We used a machine-learned model to estimate what the named method would give for every value below; these are not calculations or measurements. Some random noise has been added.

When the Sr-on-Ge substitution as a nearest neighbour of an interstitial F atom in SiGe (F-43m) is treated with estimated HSE06, the binding energy (drop in energy from two distant neutral defects to one neutral pair) is 1.8 eV.
With the estimated HSE06 functional, the total cluster binding energy for the dopant-decorated vacancy Sb2In2V in germanium (remark: all defects neutral) works out to 4.7 eV.
What does estimated r2SCAN give for the film-substrate work of separation (including relaxation, with the impurity remaining on the surface where it is more stable) of a layer of Os(0001) on a substrate of delafossite-type PdCoO2(01-12) with 4.4 atoms of S per square nanometre sandwiched between them (remark: not checked against measurements)? about 0.3 J/m2.
Our estimated HSE06 estimate of the complex binding energy (sum of the two neutral formation energies minus that of the neutral pair) for Sc on the Ge sublattice immediately neighbouring In at a site normally held by Ge in SiGe (F-43m) is 0.7 eV.
For one vanadium atom in an interstitial position where Ti meets Si(001) (remark: an idealized interface), the interface segregation energy (referenced to the dopant inside the semiconductor, negative if the best interface site attracts it) expected from estimated r2SCAN is -2.73 eV.
Q: What is the estimated r2SCAN segregation energy per atom (most stable interface position minus a position inside the semiconductor) for Cl at an interstitial site at the plane of contact between ZrMo2 and Ge(111) (remark: an idealized interface)? A: -2.6 eV.
For a system consisting of one Ni atom in an interstitial position immediately neighbouring the Zn interstitial in Sc2O3 (Ia-3), the estimated HSE06 neutral binding energy (referenced to the two isolated neutral defects, positive if pairing is favoured) is 0.69 eV.
For an extra Ru atom between lattice sites where Ni2Ga3 (relaxed from COD 7221118) meets Si(110) (remark: an idealized interface), the segregation energy expected from estimated r2SCAN is about -1.96 eV.
Estimated r2SCAN predicts the interfacial segregation energy (energy at the preferred interface site, taking the semiconductor interior as zero) for Se substituting for Ge at the interface that Ge(001) forms with amorphous PrYO3 (remark: an idealized interface; a learned potential made the glass) to be -3.4 eV.
Result for Au(111)/SnO2(101) (rutile structure) with 5.5e14 S atoms per square centimetre between film and substrate (remark: not checked against measurements), estimated r2SCAN level, film-substrate work of separation (including relaxation, with the impurity remaining on the surface where it is more stable): 0.1 J/m2.
With the estimated HSE06 functional, the pair binding strength (energy by which the neutral pair lies below its separate neutral constituents) for La on the Si sublattice adjacent to the La_Si substitutional defect in silicon works out to about 1.5 eV.
The short answer is that the estimated r2SCAN relaxed work of separation (cost per unit area of detaching the film, with the impurity on the more favourable face) for the In(101)/ζ-Fe2N-type Mo2C(111) interface after the addition of 4.1 N atoms per square nanometre (remark: not checked against measurements) is 1.37 J/m².
The estimated HSE06 prediction for the neutral-pair binding energy of the nearest-neighbour configuration of Au at an interstitial site and C at an interstitial site in La2O3 (P-3m1) is 2.58 eV.
